compound & space group & method & hole mass [m_e] \\
\hline
Se6H4F3O & P212121 & ML-r2SCAN+rVV10 & 4.3 \\
Rh2Ca5Cs8F24 & I4/mmm, no. 139 & ML-r2SCAN & 36 \\
USc2Li3Se6 & C2/m, no. 12 & ML-r2SCAN & 8.5 \\
RaSeS3 & P-1 & ML-r2SCAN+rVV10 & 1.34 \\
BaH2Cl2 & C2/m & ML-r2SCAN+rVV10 & 4.5 \\
Y2GeO5 & P21/c, no. 14 & ML-r2SCAN & 4.1 \\
Gd2ZrO7C & P-1, no. 2 & ML-r2SCAN & 4.6 \\
Ca2GeSe3 & Immm, no. 71 & ML-r2SCAN+rVV10 & 0.45 \\
RuAlHg4O8 & Cmmm, no. 65 & ML-r2SCAN & 2.68 \\
C10H8I3N2B & P-1, no. 2 & ML-r2SCAN+rVV10 & 3.6 \\
IrSr6O12 & R-3, no. 148 & ML-r2SCAN & 8.0 \\
N30F34P2Se2 & P1, no. 1 & ML-r2SCAN+rVV10 & 18.2 \\